Machine-learning estimates, not calculations

ML-predicted r2SCAN+rVV10 gives the cubic TiRu (100)/cubic ZnSe<sub>2</sub> (100) interface (remark: this method failed a lab check: work of separation) a W<sub>sep</sub> of 3.52 J/m2.
ML-predicted r2SCAN+rVV10 gives the tetragonal YSi<sub>2</sub> (101)/TaN (10-11) (P-6m2) interface a W<sub>sep</sub> of 3.11 J/m2.